Ba2MgWO6 (space group P21/c), (11-3) surface by ML-r2SCAN -> ionization energy 5.62 eV
K₃HfHS₂O₈(001) slab (space group C2/m, monoclinic) by ML-r2SCAN -> ionization energy 5.32 eV
BaSn₂O₅(100) slab (space group I4̄m2, tetragonal) by ML-r2SCAN -> ionization energy 5.87 eV
LuTeI (space group Pnma), (010) surface by ML-r2SCAN+rVV10 -> ionization energy 5.87 eV
CaAuSe(111̄) slab (space group C2/m, monoclinic) by ML-r2SCAN -> ionization energy 4.59 eV
BaSnAs₂(110) slab (space group I4̄2d, tetragonal) by ML-r2SCAN -> ionization energy 3.95 eV
CaLaPuO₆(21̄1̄4) slab (space group P3̄1c, trigonal) by ML-r2SCAN+U -> ionization energy 6.16 eV
MgBeSc₂O₅(130) slab (space group Pbam, orthorhombic) by ML-r2SCAN+rVV10 -> ionization energy 5.91 eV
Cd₂InTaN₄(213) slab (space group I4̄2m, tetragonal) by ML-r2SCAN+rVV10 -> ionization energy 4.86 eV
ordered Mg₀.₂₅Zn₀.₇₅O(111) slab (space group P4̄3m, cubic) by ML-r2SCAN -> ionization energy 5.53 eV
Sr₂Si₅N₈(100) slab (space group Pnma, orthorhombic) by ML-r2SCAN+rVV10 -> ionization energy 5.16 eV
NaZnBiI(211) slab (space group Pmma, orthorhombic) by ML-r2SCAN+rVV10 -> ionization energy 4.32 eV